Surrogate-model predictions

[estimated r2SCAN+rVV10] P63/mmc Os(0001) on P63/m LaBr3(10-10) (remark: this method failed a lab check: work of separation): W_sep = 0.46 J/m^2
[estimated r2SCAN+rVV10] LaB6(111) (Pm-3m) on Au(100) (Fm-3m): W_sep = 1.88 J/m^2
[estimated r2SCAN+rVV10] PbS(100) (Fm-3m) on Li3N(10-10) (P6/mmm): W_sep = 0.89 J/m^2
[estimated r2SCAN+rVV10] ScAl3(111) (Pm-3m) on Co(0001) (P63/mmc): W_sep = 3.57 J/m^2
[estimated r2SCAN+rVV10] LiGa(110) (Fd-3m) on Mo(110) (Im-3m): W_sep = 3.42 J/m^2
[estimated r2SCAN+rVV10] KTbS2(10-14) (R-3m) on WSe2(0001) (P63/mmc): W_sep = 0.29 J/m^2
[estimated r2SCAN+rVV10] PtTe2(0001) (P-3m1) on Pd(110) (Fm-3m): W_sep = 2.11 J/m^2
[estimated r2SCAN+rVV10] I4/mcm CuAl2(110) on R-3c Al2O3(0001) (remark: this method failed a lab check: work of separation): W_sep = 2.05 J/m^2
[estimated r2SCAN+rVV10] Fd-3m Co3O4(100) on Pm-3m SrTiO3(100): W_sep = 2.36 J/m^2
[estimated r2SCAN+rVV10] SnO2(110) (P42/mnm) on Pb3O4(100) (Pbam): W_sep = 0.98 J/m^2
[estimated r2SCAN+rVV10] LaOCl(001) (P4/nmm) on OsP2(101) (Pnnm): W_sep = 0.7 J/m^2
[estimated r2SCAN+rVV10] Pd2Si(11-21) (P-62m) on TaS2(0001) (P63/mmc): W_sep = 1.18 J/m^2